formula, symmetry, functional, remark, result
Zn₄Au₄Ag₅, I4/m, ML-DFT-PBEsol, -, resistivity ρ at 300 K 6.5 μΩ·cm
cobalt aluminide (110) bonded to Hf-terminated strontium hafnate (010) (orthorhombic perovskite type), -, ML-r2SCAN+rVV10, this method failed a lab check, work of separation (WoS) 1.38 J/m^2
"a-YSiON (19.7 at.% Y, 18.2 at.% Si, 54 at.% O and 8.1 at.% N)", -, ML-DFT-r2SCAN, a learned potential made the glass, predicted band gap Eg including band-tail states 3.88 eV
1L gallium telluride supported on chromium(110), -, ML-r2SCAN+rVV10 with HSE06 band edges, this method failed a lab check, electron Schottky barrier 0.63 eV